Machine-learning estimates, not calculations

{"compound": "YOF", "space_group": "R-3m", "system": "Sb migration by the interstitial mechanism, rhombohedral, charge +5", "method": "ML-estimated r²SCAN", "migration barrier [eV]": 2.95}
{"compound": "zircon-type HfSiO4", "system": "(Mg_Hf + Al_Hf) complex", "method": "estimated HSE", "pair binding energy (positive if bound) for neutral pair from neutral constituents [eV]": 1.01}
{"compound": "2H-MoS2", "system": "interstitial vanadium atom next to a substitutional Be impurity at the Mo site", "method": "ML-estimated HSE", "remark": "shallow levels aren't counted", "donor level (+/0) above Ev [eV]": 0.09}
{"compound": "beta-Ga2O3", "space_group": "C2/m", "system": "Y on Ga's site next to interstitial H", "method": "ML-estimated HSE", "pair binding energy (positive if bound) for Fermi level at the host's own trapped hole's level [eV]": 0.13}
{"compound": "alpha-CaF2", "system": "(Te_F + Hf_Ca) complex", "method": "ML-HSE", "remark": "shallow levels aren't counted", "transition level (5+/4+) above Ev [eV]": 1.74}
{"compound": "beta-Si3N4", "space_group": "P6_3/m, hexagonal", "system": "(Ga_Si + C_Si) complex", "method": "ML-estimated HSE", "remark": "shallow levels aren't counted", "donor ionization energy (+/0) [eV]": 5.66}
{"compound": "3C-SiC", "space_group": "F-43m, cubic", "system": "(Cd_C + B_Si) complex", "method": "estimated HSE", "pair binding energy (positive if bound) for (B_Si–Cd_C)^- formed from B_Si^- + Cd_C^0 [eV]": 1.89}
{"compound": "monoclinic HfO2", "system": "(Vac_Hf + Fe_Hf) complex", "method": "estimated HSE", "pair binding energy (positive if bound) for (Fe_Hf–Vac_Hf)^5- formed from Fe_Hf^- + Vac_Hf^4- [eV]": -0.57}
{"compound": "monoclinic ZrO2", "system": "(Vac_Zr + B_Zr) complex", "method": "ML-HSE", "remark": "shallow levels aren't counted", "transition level (-/3-) above Ev [eV]": 2.02}
{"compound": "ZnGaInO4", "space_group": "P2/m, monoclinic", "system": "(Zr_Ga + Re_Zn) complex, an ordered alloy", "method": "estimated HSE", "pair binding energy (positive if bound) for (Re_Zn–Zr_Ga)^2+ formed from Re_Zn^+ + Zr_Ga^+ [eV]": -0.14}
{"compound": "Si", "system": "(Pd_Si + In_Si) complex", "method": "ML-HSE", "pair binding energy (positive if bound) for (In_Si–Pd_Si)^+ formed from In_Si^0 + Pd_Si^+ [eV]": 1.31}
{"compound": "bixbyite Sc2O3", "system": "C_i migration, neutral", "method": "ML-r²SCAN", "migration barrier [eV]": 2.13}